Estimates, from a fitted model

For each compound: ML-estimated Debye temperature [K]; ML-estimated bulk modulus [GPa]; ML-estimated Young's modulus [GPa]; ML-estimated formation enthalpy [eV/atom]
K0.0015Cu0.0285TaS2, 240 57 84 -1.2
PPt3Se2, 190 110 75 -0.36
Mg8Cu5 (I-43m, no. 217), 390 65 84 -0.10
KSi3, 380 38 57 -0.07
Sr3CaOsS6, 260 60 72 -1.8
Ca3Fe1.94Co0.06Si3O12, 720 160 219 -3.0
EuHf4, 190 70 91 -0.06
Hf0.15Zr0.85, 260 90 105 -0.07
ORu2As2, 330 130 145 -0.60
ZnK2SnS2Se2, 200 23 33.3 -1.0
SrMn, 180 24 29.8 0.07
La2N3, 330 100 128 -1.3
CuBi2P, 160 52 52 0.05
CeZnPt, 190 90 78 -0.9
Rb3P, 140 14 14.0 -0.34
Nb5Al4, 460 160 253 -0.39